Machine-learning estimates, not calculations

[ML-predicted r²SCAN+rVV10] BaNb4O6(001) on top of Zr2Si(001): work of separation = 2.88 J/m²
[ML-predicted r²SCAN+rVV10] tetragonal MoO2(100) on top of Sr(10-10): work of separation = 2.56 J/m²
[ML-predicted r²SCAN+rVV10] SrCN2(01-12) on top of InGaP2(100) [zincblende (110)]: work of separation = 0.98 J/m²
[ML-predicted r²SCAN+rVV10] Ta(110) on top of ThRh3(100): work of separation = 5.69 J/m²
[ML-predicted r²SCAN+rVV10] Co2AlSi2(0001) on top of Pb3O4(110) (remark: this method failed a lab check: work of separation): work of separation = 1.06 J/m²
[ML-predicted r²SCAN+rVV10] Zr3Te(100) on top of AlP(110) (remark: this method failed a lab check: work of separation): work of separation = 2.13 J/m²
[ML-predicted r²SCAN+rVV10] Ia-3 Sc2O3(100) on Fm-3m PbTe(100): work of separation = 0.96 J/m²
[ML-predicted r²SCAN+rVV10] CaCN2(01-12) on top of HfSiO4(101): work of separation = 1.56 J/m²
[ML-predicted r²SCAN+rVV10] Zr(0001) on top of Ge2Sb2Te5(0001) (remark: this method failed a lab check: work of separation): work of separation = 1.97 J/m²
[ML-predicted r²SCAN+rVV10] Cmcm LaRh(010) on P6/mmm CoSn(10-10): work of separation = 2.52 J/m²
[ML-predicted r²SCAN+rVV10] B6P(01-12) on top of K2S(111): work of separation = 0.28 J/m²
[ML-predicted r²SCAN+rVV10] AgAuF4(110) on top of La2TiO5(001): work of separation = 1.27 J/m²
[ML-predicted r²SCAN+rVV10] MgAu(110) on top of CaSb2O6(11-20) (remark: this method failed a lab check: work of separation): work of separation = 2.17 J/m²
[ML-predicted r²SCAN+rVV10] LaRh2(110) on top of Ag(111): work of separation = 2.35 J/m²
[ML-predicted r²SCAN+rVV10] Ni2Si(001) on top of In(110): work of separation = 2.39 J/m²
[ML-predicted r²SCAN+rVV10] SrNbO3(010) on top of TaAs(001): work of separation = 3.31 J/m²
[ML-predicted r²SCAN+rVV10] La2Si2O7(001) on top of CdSiAs2(110): work of separation = 0.85 J/m²
[ML-predicted r²SCAN+rVV10] P63/mmc CuScO2(11-22) on P4/nmm SrHCl(001): work of separation = 1.04 J/m²
[ML-predicted r²SCAN+rVV10] Mo2N(001) on top of ZrMo2(100): work of separation = 3.78 J/m²
[ML-predicted r²SCAN+rVV10] CuAl2(101) on top of RuGa2(111) (remark: this method failed a lab check: work of separation): work of separation = 2.98 J/m²
[ML-predicted r²SCAN+rVV10] Ni3Ge(111) on top of ZrB2(0001): work of separation = 4.74 J/m²
[ML-predicted r²SCAN+rVV10] VIr3(110) on top of TiRe(110): work of separation = 5.73 J/m²
[ML-predicted r²SCAN+rVV10] P213 RuSi(100) on I4/mmm Ba2ZrO4(001): work of separation = 1.15 J/m²
[ML-predicted r²SCAN+rVV10] Ag3Sn(100) on top of cubic GeTe(110) (remark: this method failed a lab check: work of separation): work of separation = 0.86 J/m²
[ML-predicted r²SCAN+rVV10] Fm-3m NbN(100) on Im-3m Cr(100): work of separation = 1.86 J/m²
[ML-predicted r²SCAN+rVV10] MnAl(001) on top of HfGe2(010): work of separation = 3.32 J/m²
[ML-predicted r²SCAN+rVV10] Imm2 Cu2SnTe3(010) on I4/mmm In(101): work of separation = 0.59 J/m²
[ML-predicted r²SCAN+rVV10] WC(11-20) on top of SrSb2O6(10-11) (remark: this method failed a lab check: work of separation): work of separation = 2.75 J/m²
[ML-predicted r²SCAN+rVV10] Im-3m Li(110) on I-42d CuBS2(101) (remark: this method failed a lab check: work of separation): work of separation = 1.61 J/m²
[ML-predicted r²SCAN+rVV10] PdSb2(100) on top of LaMg(100): work of separation = 2.23 J/m²
[ML-predicted r²SCAN+rVV10] Bi2Se3(0001) on top of MgO2H2(0001): work of separation = 0.24 J/m²
[ML-predicted r²SCAN+rVV10] ScGe(010) on top of Ba2ZrS4(001) (remark: this method failed a lab check: work of separation): work of separation = 0.93 J/m²